Machine-learning estimates, not calculations

Crystal  Symmetry  Case  Method  Result
wurtzite AlN  -  B on Al's site next to C on Al's site  surrogate HSE06  binding energy (Fermi level at the conduction band's bottom) 0.84 eV
cubic BN  -  substitutional Mg on the B site paired with one Cd atom in place of a host B atom at nearest-neighbour distance  surrogate HSE06  energy lowering upon pairing, Cd_B(+1) + Mg_B(0) → Cd_B–Mg_B(+1) 0.98 eV
wurtzite ZnO  -  single C atom replacing O next to the Cu_i defect  surrogate HSE06  binding energy associated with C_O(0) + Cu_i(+1) → C_O–Cu_i(+1) 0.8 eV
zinc-blende GaP  -  Zn_Ga substitution paired with Zr replacing a Ga atom  ML-estimated HSE06  binding energy in the neutral charge state 2.26 eV
β-Ga2O3  C2/m  Be on Ga's site next to I on O's site  ML-estimated HSE06  stabilization energy of the pair in Be_Ga(+1) + I_O(+2) → Be_Ga–I_O(+3) 2.23 eV
wurtzite GaN  -  one O atom in an interstitial position as a nearest neighbour of a single Fe atom replacing Ga  ML-estimated HSE06  complex binding energy for total charge -2 0.42 eV
cuprite (Cu2O)  -  Be on Cu's site next to Cl on O's site  ML-HSE06  binding energy (positive if they attract) (Be_Cu(+1) + Cl_O(-1) → Be_Cu–Cl_O(0)) 1.26 eV
InGaZnO4  P2/m  one Zr atom in place of a host In atom with the Fe_Zn substitutional defect as its nearest neighbour, an ordered alloy  ML-estimated HSE06  binding energy for Fe_Zn(0) + Zr_In(+1) → Fe_Zn–Zr_In(+1) 0.14 eV